Machine-learning estimates for known or invented materials.

C₁₀H₁₁SrNO₈ (space group #2)
functional: ML-r²SCAN+rVV10
electron DOS mass m_de: 7.9 m_e

AcGa₂BO₆ (space group #15)
functional: ML-r2SCAN
electron DOS mass m_de: 0.43 m_e